Formula	Space group	Case	Method	Remark	Result
β-(Al0.25Ga0.75)2O3/β-AlIn0.5Ga0.5O3 heterojunction grown on β-Al0.5Ga1.5O3(−201)	-	-	an ML model of a dielectric-dependent hybrid with spin–orbit coupling	this method failed a lab check	conduction band offset Ec(β-AlIn0.5Ga0.5O3) − Ec(β-Al0.5Ga1.5O3) -0.12 eV
H6 Mn1 Rb1 Sr1	#216	-	ML-DFT (r2SCAN)	-	me* 3.7 m_0
LaScO3/Ba0.5Pb0.5Zr0.75Ge0.25O3 on BaSnO3(001)	-	-	an ML model of a dielectric-dependent hybrid with spin–orbit coupling	this method failed a lab check	valence band offset Ev(LaScO3) − Ev(Ba0.5Pb0.5Zr0.75Ge0.25O3) -0.39 eV
Cl1 N3 Pb1	#11	-	ML-DFT (r2SCAN)	-	incompressibility 36.4 GPa
AlNbO4/ML WS2 stack	-	-	ML-r2SCAN with hybrid band edges	a learned potential made the glass; this method failed a lab check	conduction band offset Ec(AlNbO4) − Ec(WS2) 0.52 eV
amorphous Si21.3Al13.5Sr2.6O57N5.6	-	-	an ML model of a learned potential	-	dens. 2.66 g/cm³
amorphous Si69Al23Sr8 oxide	-	-	ML-hybrid DFT (HSE06)	a learned potential made the glass	predicted energy gap including band tails 5.74 eV
Ba0.5Sr0.5Zr0.5Hf0.5O3/LaAl0.5Y0.5O3 on SrZr0.5Sn0.5O3(001)	-	-	an ML model of a dielectric-dependent hybrid with spin–orbit coupling	this method failed a lab check	valence band offset Ev(Ba0.5Sr0.5Zr0.5Hf0.5O3) − Ev(LaAl0.5Y0.5O3) -0.48 eV
F2 Mg1	#136	Al_Mg center	ML-hybrid DFT (HSE06)	further charges may be stable	(0/+1) defect level above the top of the valence band 8.35 eV
Mg2 Sn5	#59	-	ML-DFT (r2SCAN)	-	formation enthalpy 0.02 eV per atom
Pm-3m SrZrO3(110) on Pmn21 Cu3PSe4(010)	-	-	ML-r2SCAN+rVV10	this method failed a lab check	W_sep 0.79 J/m^2
Al0.0625Ga0.9375As0.75P0.25/Al0.8125Ga0.1875As0.5625P0.4375 heterojunction grown on AlSb(001)	-	-	ML-HSE06 with spin–orbit coupling	this method failed a lab check	valence band offset Ev(Al0.0625Ga0.9375As0.75P0.25) − Ev(Al0.8125Ga0.1875As0.5625P0.4375) 0.42 eV
Be(0001) on MgWO4(−111)	-	-	ML-r2SCAN+rVV10	this method failed a lab check	W_sep 0.79 J/m^2
interface between TlTa and HfO2	-	-	ML-DFT (r2SCAN)	a learned potential made the glass	unrelaxed work of adhesion 0.54 J/m^2
amorphous Si-Se-Zn (47 at.% Se and 6 at.% Zn, balance Si)	-	-	ML-r2SCAN with HSE06's shift	a learned potential made the glass; this method failed a lab check	predicted optical band gap Eg from the Tauc plot 1.88 eV
amorphous zirconium hafnium aluminum oxide (Zr0.49Hf0.29Al0.22O1.89)	-	-	ML-DFT (r2SCAN)	a learned potential made the glass	static relative permittivity 19.3
Ba4SrHgSb4	Imm2	at 300 K	ML-r2SCAN+rVV10	-	κ_lat without phonon-isotope scattering 0.80 W/mK
Ge2 O1	#164	neutral v_O center, O-rich conditions	ML-DFT (r2SCAN)	-	formation enthalpy 3.43 eV
C1 Fe3 Ge1	#221	C interstitial migration, path: the easiest	ML-r2SCAN on a learned potential's paths	-	migration energy ΔEm 1.03 eV
Hf2 Lu2 N1(01-13)	#164	-	ML-DFT (r2SCAN)	-	work function φ 3.44 eV
Zr2NbSe	P63/mmc	(10-13) surface	ML-DFT (r2SCAN)	-	work function φ 3.63 eV
YIn contact to Ge(111)	-	-	ML-DFT (r2SCAN)	-	interface energy -0.44 J/m^2
amorphous aluminum lead oxide (Al0.68Pb0.32O1.34)	-	-	ML-DFT (r2SCAN)	a learned potential made the glass	static relative permittivity 12.2
CdC2O2Br2H6Sb2	P-1	-	ML-r2SCAN+rVV10	without LO-TO splitting	highest-frequency Γ mode without LO–TO splitting 3588 cm-1
Ag1 B1 S2	#4	-	ML-r2SCAN and r2SCAN+rVV10	-	static εr 8.6
SrTiO3(110) [Pm-3m] on top of BaSe(100) [Fm-3m]	-	-	ML-r2SCAN+rVV10	this method failed a lab check	W_sep 0.56 J/m^2
Cs1 Ta1 Te2	#11	-	ML-hybrid DFT (HSE06)	-	predicted bandgap energy 0.10 eV
Pd	Fm-3m	dilute Ba solute	ML-DFT (r2SCAN)	-	solution enthalpy referenced to the pure solute element 0.56 eV
Mg2Ir3Sn	P-3m1	-	ML-DFT (r2SCAN)	-	predicted bandgap energy 0.00 eV
chalcopyrite GaAlN2	-	P_N center	ML-hybrid DFT (HSE06)	further charges may be stable	(-1/0) defect level above the top of the valence band 4.52 eV
amorphous Ge-As-Si (14 at.% As and 10 at.% Si, balance Ge)	-	-	ML-hybrid DFT (HSE06)	a learned potential made the glass	predicted electronic band gap ignoring tail states 1.61 eV
Li3Mo5Co3Pd2Ge5	I-4m2	-	ML-DFT (r2SCAN)	-	incompressibility 177 GPa